{"compound": "Zr3Al3C5(0001) [P63/mmc]/Si3N4(0001) [P63/m]", "method": "ML-r²SCAN+rVV10", "remark": "this method failed a lab check", "work of separation [J/m²]": 3.33}
{"compound": "SiGa3", "space_group": "I4/mmm", "method": "ML-DFT (r2SCAN)", "formation energy [eV per atom]": 0.21}
{"compound": "Y(0001) on B-ended ScB2(0001) (aluminium diboride structure)", "method": "ML-r²SCAN+rVV10", "remark": "this method failed a lab check", "work of separation [J/m²]": 5.42}
{"compound": "NbIrGe", "space_group": "Pnma", "method": "ML-DFT (r2SCAN)", "estimated band gap [eV]": 0.00}
{"compound": "CsTh2P3", "space_group": "P-3m1", "system": "(10-12) surface", "method": "ML-RPBE", "adsorption energy of H by RPBE [eV]": 0.21}
{"compound": "Al7H15NO4", "space_group": "P21", "method": "ML-r²SCAN+rVV10", "electron effective mass [electron masses]": 1.35}
{"compound": "Sr2MgZrC", "space_group": "C2", "method": "ML-DFT (r2SCAN)", "plasma frequency [eV]": 2.35}
{"compound": "Pr4Mg3SiNi27", "space_group": "R-3m", "method": "ML-DFT (r2SCAN)", "shear modulus [GPa]": 68}
{"compound": "Pb2LaTaO6", "space_group": "C2/m", "system": "(111) surface, from the bulk band edges", "method": "ML-DFT (r2SCAN)", "ionization energy [eV]": 5.57}
{"compound": "IrO2(110) [P42/mnm]/Ti2O3(0001) [R-3c]", "method": "ML-r²SCAN+rVV10", "remark": "this method failed a lab check", "work of separation [J/m²]": 3.71}
{"compound": "MnInGaF6", "space_group": "P312", "system": "(0001) surface, from the bulk band edges", "method": "ML-hybrid DFT (HSE06)", "ionization energy [eV]": 6.35}
{"compound": "In(001) contact to monolayer GeSe", "method": "ML-r²SCAN+rVV10", "unrelaxed work of separation [J/m²]": 0.51}
{"compound": "Ta12Al2V6Zn4W3", "space_group": "R-3m", "method": "ML-DFT (r2SCAN)", "phonon-limited resistivity at 300 K [μΩ cm]": 127}
{"compound": "SrZn(CO3)2", "space_group": "R-3", "method": "ML-r²SCAN+rVV10", "shear modulus [GPa]": 33.0}
{"compound": "AlH2Cl", "space_group": "R-3m", "method": "ML-r²SCAN+rVV10", "remark": "without LO-TO splitting", "highest zone-center phonon [cm⁻¹]": 1838}
{"compound": "Ba9Ce6MgO22", "space_group": "R3m", "method": "ML-DFT (r2SCAN)", "electron effective mass [electron masses]": 48}
{"compound": "ZnMgAlPN4", "space_group": "I-4", "method": "ML-DFT (r2SCAN)", "electronic permittivity by r2SCAN": 4.52}
{"compound": "Y5Sc3In2Te10S5", "space_group": "I-4", "method": "ML-DFT (r2SCAN)", "shear modulus [GPa]": 24.5}
{"compound": "Ba3Se2Si2N6", "space_group": "C2/c", "system": "Se on Ba's site, in the growth that favours it most", "method": "ML-r²SCAN with HSE06 band edges", "remark": "further charges may be stable", "formation energy with Fermi level in mid gap [eV]": 2.90}
{"compound": "Fe(110) in contact with CrB-structured VB(111)", "method": "ML-r²SCAN+rVV10", "remark": "this method failed a lab check", "work of separation [J/m²]": 4.97}
{"compound": "film of Pt3Zn on CdTe(110)", "method": "ML-DFT (r2SCAN)", "interface energy [J/m²]": 0.77}
{"compound": "C16H10FNOS", "space_group": "P-1", "method": "ML-hybrid DFT (HSE06)", "estimated band gap [eV]": 3.17}
{"compound": "K2FeTiO4", "space_group": "Pca21", "method": "ML-r²SCAN+U, with HSE06's ε∞", "static dielectric constant": 9.2}
{"compound": "crystalline Ru3Ti on top of HfO2", "method": "ML-DFT (r2SCAN)", "remark": "a learned potential made the glass", "unrelaxed work of separation [J/m²]": 2.91}